# Estimates from a network trained on simulations for materials that may not exist (not calculations)

ML-r2SCAN with HSE06's shift gives a-W0.3Ge0.62As0.08 (remark: a learned potential made the glass; this method failed a lab check) an estimated Tauc-plot optical bandgap of 1.65 eV. ML-r2SCAN with HSE06 band edges gives thallium substituting for tin (Tl_Sn) in beta-SnB4O7 (remark: further charges may be stable) an E(+/0) - E_VBM of 1.08 eV. ML-r2SCAN+rVV10 predicts that KAsH (space group C2/m, no. 12) has an effective mass of holes of 0.77 mₑ. ML-r²SCAN predicts that the (-211) face of AuW23N48 (space group P1, no. 1) has a DFT-r2SCAN adsorption energy of atomic hydrogen of -1.43 eV.